ML-HSE06 + SOC gives the interface of GaSb0.875As0.125 with Mg0.4375Hg0.5625Te on CdTe(001) (remark: this method failed a lab check) a hole barrier from the first layer into the second of 0.8 eV.
ML-HSE06 + SOC gives the interface of Al0.1875Ga0.8125As0.8125P0.1875 with Ge0.5Si0.5 on GaAs(001) (remark: this method failed a lab check) an electron barrier from the first layer into the second of -0.4 eV.
ML-r²SCAN predicts that Fe85P9Nb6 glass (remark: a learned potential made the glass) has a formation energy of 0.0 eV/atom.
ML-HSE06 gives a lithium substitutional on silicon (Li(Si)) in monoclinic CsYSiS4 (space group P21) (remark: further charges may be stable) a transition level above valence band (0/-1) of 1.2 eV.
ML-r2SCAN+rVV10 gives the interface between Ca (001) and BeO (10−10) (remark: this method failed a lab check) a work of separation of 0.6 J/m².
ML-r²SCAN predicts that NaPu2F7 (space group R-3m) (remark: without LO-TO splitting) has a highest zone-center phonon frequency of 454 cm-1.
ML-HSE06 gives monoclinic YCo(BO3)2 (space group C2/c) a predicted band gap of 3.7 eV.
ML-r²SCAN gives the (001) surface of TiNb4S4 (space group I4/m) a work function of 3.6 eV.
an ML model of a dielectric-dependent hybrid + SOC gives the interface of Sr0.5Pb0.5Zr0.75Ti0.25O3 with Ca0.5Ba0.5HfO3 on LSAT(001) (remark: this method failed a lab check) a hole barrier from the first layer into the second of 1.5 eV.
ML-r²SCAN predicts that Co68Nb14Si13Hf5 glass (remark: a learned potential made the glass; the modulus is about 15% above a fully relaxed glass's) has a Young's modulus of 166 GPa.
ML-r²SCAN predicts that crystalline VTaC2/amorphous HfO2, with 7 O/nm² at the interface (remark: a learned potential made the glass) has a unrelaxed work of separation of 2.9 J/m².
ML-r²SCAN gives RuZr/amorphous HfO2, with 4.5 O/nm² at the interface (remark: a learned potential made the glass; this method failed a lab check) an effective work function of 3.9 eV.